Rough figures, taken from calculations and perturbed at random

With approximate r²SCAN, we obtain for Na migration by the interstitial mechanism in HfO2 in P21/c (monoclinic, charge +1) an E<sub>mig</sub> within the (-1 0 2) plane of 3.44 eV.